Surrogate-model predictions for materials that may not exist (not first-principles results)

B2N2Se [P1] by ML-HSE -> high-frequency relative permittivity 4.88